The following values are all machine-learning estimates of the named functional's results, rather than calculations or measurements. Some random noise has been added.

This section concerns the Zn-Pt pair (Zn<sub>i</sub>–Pt<sub>i</sub>) in Si, whose binding energy of the complex (neutral pair from neutral constituents, energy cost of separating the pair) in ML-predicted HSE06 is 0.99 eV.
Within the ML-predicted r2SCAN approximation, the segregation energy (minimum dopant energy over interface sites minus its energy within the semiconductor) for interstitial W where VSi₂ meets Ge(111) (remark: an idealized interface) takes the value -4.0 eV.
For the interfacial work of separation (both surfaces relaxed, impurity retained by the one that binds it more strongly) for Ag(111) on YB₆(111) with an amount of S equivalent to 0.38 ML between them (remark: not checked against measurements), the ML-predicted r2SCAN value is about 0.1 J m-2.
Entry for one As atom in place of a host Si atom at the YSb/Si(001) interface (remark: an idealized interface): ML-predicted r2SCAN interfacial segregation energy = about -1.39 eV.
Evaluating the interstitial-to-cluster binding energy for the complex formed when one Hf atom in an interstitial position joins a single C3V defect in diamond cubic Si (#227) (remark: all defects neutral) with ML-predicted HSE06 gives 6.0 eV.
Method: ML-predicted r2SCAN; property: interfacial dopant segregation energy; structure: an extra Zn atom between lattice sites sitting between the MoN film and the Si(110) surface (remark: an idealized interface); value: about -1.23 eV.
As for one C atom in an interstitial position bound to the BeV cluster in diamond-cubic Ge (Fd-3m), the neutral-interstitial binding energy with ML-predicted HSE06 comes out at 4.95 eV.
The ML-predicted r2SCAN functional places the best-site segregation energy (interface minus semiconductor interior) for an interstitial Ni atom at the a-Sc₀.₆La₀.₄O₁.₅/Si(001) interface (remark: an idealized interface; a learned potential made the glass) at about 0.2 eV.
